## Sb<sub>2</sub>S<sub>5</sub>(113) surface (space group P-1)
ML-r²SCAN results
ionization energy: 5.9 eV

## SnSr<sub>4</sub>Se<sub>2</sub>S<sub>3</sub>(0001) surface (space group R-3m)
ML-r²SCAN results
ionization energy: 5.4 eV

## Re<sub>4</sub>Rb<sub>7</sub>KO<sub>18</sub>(010) surface (space group Cmme)
ML-r²SCAN results
ionization energy: 5.1 eV

## Zn<sub>6</sub>Ba<sub>5</sub>TlLi<sub>5</sub>K<sub>6</sub>GeF<sub>36</sub>(201) surface (space group Cm)
ML-r2SCAN+rVV10 results
ionization energy: 5.2 eV

## Ge3TeS2 (space group C2/m), (001) surface
ML-r2SCAN+rVV10 results
ionization energy: 4.4 eV

## C6H8ClNO3 (space group P21/c), (010) surface
ML-r²SCAN results
ionization energy: 6.0 eV

## LiBiMgO4 (space group Imma), (101) surface
ML-r²SCAN results
ionization energy: 5.8 eV

## YZnGaTe3 (space group Cm), (010) surface
ML-r²SCAN results
ionization energy: 4.9 eV